Approximate values: calculated results with some random noise added.

With approximate HSE, the binding energy (energy cost of separating the pair) for neutral defects for hydrogen at an interstitial site paired with a carbon dopant on an aluminum site (H_i–C_Al) in α-Al2O3 (R-3c, rhombohedral) is 4.89 eV.
The value we adopt for the approximate HSE binding energy (energy cost of separating the pair) for neutral defects of an yttrium dopant on an aluminum site paired with a scandium dopant on an aluminum site (Y_Al–Sc_Al) in w-AlN is 0.18 eV.
Approximate HSE | a tin dopant on a gallium site paired with a magnesium dopant on a gallium site (Sn_Ga–Mg_Ga) in cubic GaAs | binding energy (energy cost of separating the pair) for neutral defects | 1.5 eV
Approximate HSE | Mg on Cu's site next to N on O's site in Cu2O (Pn-3m) (remark: Mg_Cu–N_O(0) has rearranged away from the named sites) | binding energy (energy cost of separating the pair) for neutral defects | about 2.33 eV
The approximate HSE prediction for the binding energy (energy cost of separating the pair) for neutral defects of a vacant oxygen site paired with a vacant hafnium site (Va_O–Va_Hf) in ordered Hf0.5Zr0.5O2 (Pc, monoclinic, compositionally ordered alloy) (remark: the host may rearrange around v_Hf–v_O(0); v_Hf(0) can rearrange into a lower defect; the host may rearrange around v_Hf(0); v_Hf can rearrange into a lower defect) is about 6.9 eV.
Modelling hydrogen at an interstitial site paired with tin on a lattice site (H_i–Sn_Ge) in diamond-cubic Ge (Fd-3m, cubic) with approximate HSE, one finds that the binding energy (energy cost of separating the pair) for neutral defects is -0.27 eV.
Approximate HSE puts the binding energy (energy cost of separating the pair) for neutral defects for Ga on Zn's site next to a vacancy of O in wurtzite ZnO (P63mc) at -0.1 eV.
Q: What is the approximate HSE binding energy (energy cost of separating the pair) for neutral defects for N on S's site next to Ti on Mo's site in 2H-MoS2 (P63/mmc)? A: 0.6 eV.
Based on approximate HSE, the binding energy (energy cost of separating the pair) for neutral defects for a nitrogen dopant on an oxygen site paired with a hafnium dopant on an aluminum site (N_O–Hf_Al) in theta-Al2O3 is estimated at about 3.7 eV.
The approximate HSE number for the binding energy (energy cost of separating the pair) for neutral defects of a scandium dopant on a gallium site paired with a beryllium dopant on a gallium site (Sc_Ga–Be_Ga) in wurtzite GaN (P63mc, hexagonal) is about -0.2 eV.
With exchange and correlation described by approximate HSE, the binding energy (energy cost of separating the pair) for neutral defects for a vacant nitrogen site paired with a sulfur dopant on a nitrogen site (Va_N–S_N) in zinc-blende BN (remark: S_N–v_N(0) can rearrange into a lower defect; S_N–v_N can rearrange into a lower defect; v_N can rearrange into a lower defect) is about 3.54 eV.
If you need the binding energy (energy cost of separating the pair) for neutral defects for a zinc dopant on an aluminum site paired with an oxygen dopant on a nitrogen site (Zn_Al–O_N) in wurtzite AlN, approximate HSE gives 5.55 eV.
[approximate HSE] The binding energy (energy cost of separating the pair) for neutral defects for B on Si's site next to interstitial H in diamond cubic Si (Fd-3m) is about 1.49 eV.
